Surrogate-model predictions

When interstitial carbon adjacent to interstitial fluorine in monoclinic HfO₂ is calculated with ML-HSE (remark: shallow levels aren't counted), the transition level ε(-3/-4) measured from the VBM is 5.62 eV.
We ran ML-HSE on a nitrogen dopant on an oxygen site adjacent to interstitial vanadium in rutile TiO₂ and found that its complex binding energy (N_O⁺⁴ + vanadiumᵢ⁺³ ⇌ (N_O-vanadiumᵢ)⁺⁷, isolated defects minus complex) is -0.28 eV.
We ran ML-predicted r²SCAN on calcium interstitial migration in lithium tantalum oxide (LiTaO₃) (R3c, #161) (rhombohedral, doubly positive) and found that its migration barrier is 2.1 eV.
We ran ML-estimated HSE on a manganese dopant on an aluminum site adjacent to a silicon dopant on a nitrogen site in aluminum nitride (AlN) and found that its complex binding energy (Mn_Al⁺¹ + Si_N⁺² ⇌ (Mn_Al-Si_N)⁺³, isolated defects minus complex) is 1.91 eV.
When an indium dopant on a zirconium site adjacent to a nitrogen dopant on an oxygen site in monoclinic ZrO₂ (P2₁/c, #14) is calculated with surrogate HSE (remark: shallow levels aren't counted), the transition level ε(+3/+2) measured from the VBM is 1.76 eV.
We ran estimated HSE on a potassium dopant on an indium site adjacent to a lithium dopant on an indium site in indium gallium zinc oxide (InGaZnO₄) (P2/m, #10) (alloy with ordered site occupancy) (remark: shallow levels aren't counted) and found that its transition level ε(-1/-2) measured from the VBM is 1.44 eV.
We ran ML-estimated HSE on Be on Si's site next to Ga on C's site in 3C-SiC (F-43m) and found that its complex binding energy (Be_Si⁻¹ + Ga_C⁰ ⇌ (Be_Si-Ga_C)⁻¹, isolated defects minus complex) is 2.12 eV.
We ran estimated HSE on a sulfur dopant on an oxygen site adjacent to interstitial cobalt in cubic Sc₂O₃ and found that its complex binding energy (S_O⁺² + Coᵢ⁺² ⇌ (S_O-Coᵢ)⁺⁴, isolated defects minus complex) is -0.67 eV.
When an oxygen-on-magnesium antisite defect adjacent to a scandium dopant on a magnesium site in magnesium oxide (MgO) is calculated with ML-HSE, the complex binding energy (neutral pair from neutral constituents, isolated defects minus complex) is 2.86 eV.
We ran estimated HSE on a germanium dopant on a gallium site adjacent to a phosphorus dopant on an oxygen site in beta-Ga₂O₃ (C2/m, #12) and found that its complex binding energy (Ge_Ga⁺¹ + P_O⁺⁵ ⇌ (Ge_Ga-P_O)⁺⁶, isolated defects minus complex) is -1.51 eV.
We ran surrogate HSE on a carbon dopant on an aluminum site adjacent to interstitial iron in sapphire (Al₂O₃) and found that its complex binding energy (C_Al⁻¹ + Feᵢ⁺¹ ⇌ (C_Al-Feᵢ)⁰, isolated defects minus complex) is 3.15 eV.
We ran ML-HSE on an arsenic dopant on an indium site adjacent to a gallium dopant on a phosphorus site in indium phosphide (InP) and found that its complex binding energy (neutral pair from neutral constituents, isolated defects minus complex) is 1.93 eV.
When bromine interstitial migration in GeO₂ (P4₂/mnm, #136) (rutile, singly positive) is calculated with ML-HSE, the migration barrier is 0.66 eV.
When a vacancy of O next to interstitial Si in alpha-quartz SiO2 (P3221) is calculated with ML-predicted HSE, the complex binding energy (V_O⁻¹ + Siᵢ⁻¹ ⇌ (V_O-Siᵢ)⁻², isolated defects minus complex) is 1.8 eV.
We ran surrogate HSE on a calcium dopant on a gallium site adjacent to a gallium-site vacancy in gallium arsenide (GaAs) (remark: shallow levels aren't counted) and found that its transition level ε(-3/-4) measured from the VBM is 1.18 eV.
When a sulfur-on-molybdenum antisite defect adjacent to interstitial sodium in 2H-MoS₂ is calculated with estimated HSE, the complex binding energy (S_Mo⁰ + Naᵢ⁺¹ ⇌ (S_Mo-Naᵢ)⁺¹, isolated defects minus complex) is 0.27 eV.
When a beryllium dopant on a germanium site adjacent to a gallium dopant on a silicon site in zinc-blende Si₀.₅Ge₀.₅ (alloy with ordered site occupancy) is calculated with ML-estimated HSE (remark: shallow levels aren't counted), the transition level ε(-2/-3) measured from the VBM is 0.54 eV.
We ran ML-HSE on S on N's site next to interstitial K in BN (F-43m) and found that its complex binding energy (EF = Ev + Eg/2, isolated defects minus complex) is -0.99 eV.
When a hafnium dopant on an aluminum site adjacent to an aluminum-site vacancy in aluminum arsenide (AlAs) is calculated with ML-HSE (remark: shallow levels aren't counted), the transition level ε(-1/-2) measured from the VBM is 1.07 eV.
We ran ML-estimated HSE on an indium dopant on a silicon site adjacent to a zirconium dopant on a silicon site in beta-Si₃N₄ (P6₃/m, #176) (remark: shallow levels aren't counted) and found that its transition level ε(-1/-2) measured from the VBM is 4.94 eV.
We ran estimated HSE on silicon at a substitutional site adjacent to tin at a substitutional site in Ge and found that its complex binding energy (n-type limit, EF = Ec, isolated defects minus complex) is 0.01 eV.
When Si on O's site next to Ti on In's site in bixbyite In2O3 (Ia-3) is calculated with ML-estimated HSE (remark: shallow levels aren't counted), the transition level ε(+1/0) measured from the VBM is 2.19 eV.
When a lanthanum dopant on a gallium site adjacent to a native nitrogen interstitial in gallium nitride (GaN) is calculated with ML-predicted HSE, the complex binding energy (neutral pair from neutral constituents, isolated defects minus complex) is 0.26 eV.
When C on W's site next to Mg on W's site in 2H-WS2 (P63/mmc) is calculated with ML-estimated HSE (remark: shallow levels aren't counted), the transition level ε(-2/-3) measured down from the CBM is 0.29 eV.
When B on Ga's site next to F on P's site in zinc-blende GaP (F-43m) is calculated with ML-estimated HSE, the complex binding energy (neutral pair from neutral constituents, isolated defects minus complex) is 0.64 eV.
We ran ML-estimated HSE on interstitial hydrogen adjacent to interstitial lithium in zinc telluride (ZnTe) and found that its complex binding energy (Hᵢ⁺¹ + Liᵢ⁺¹ ⇌ (Hᵢ-Liᵢ)⁺², isolated defects minus complex) is -0.21 eV.
We ran ML-predicted HSE on zirconium interstitial migration in Si (net charge 0) and found that its migration barrier is 2.21 eV.
We ran estimated HSE on the iodine–vacancy pair moving on the carbon sublattice in C (Fd-3m, #227) (diamond-cubic, singly negative) and found that its migration barrier is 10.14 eV.
We ran ML-estimated HSE on an yttrium dopant on a hafnium site adjacent to a native oxygen interstitial in ordered Hf₀.₅Zr₀.₅O₂ (Pc, #7) (alloy with ordered site occupancy) (remark: shallow levels aren't counted) and found that its transition level ε(-1/-3) measured from the VBM is 2.4 eV.
When a copper dopant on a cadmium site adjacent to a tin dopant on a cadmium site in cadmium telluride (CdTe) is calculated with estimated HSE, the complex binding energy (n-type limit, EF = Ec, isolated defects minus complex) is 0.12 eV.
We ran ML-predicted HSE on Ba on Zn's site next to S on O's site in wurtzite ZnO (P63mc) and found that its complex binding energy (Ba_Zn⁰ + S_O⁰ ⇌ (Ba_Zn-S_O)⁰, isolated defects minus complex) is -0.15 eV.
When a chlorine dopant on an oxygen site adjacent to interstitial carbon in rhombohedral LaAlO₃ is calculated with estimated HSE, the complex binding energy (Cl_O⁺¹ + Cᵢ⁺⁴ ⇌ (Cl_O-Cᵢ)⁺⁵, isolated defects minus complex) is -0.36 eV.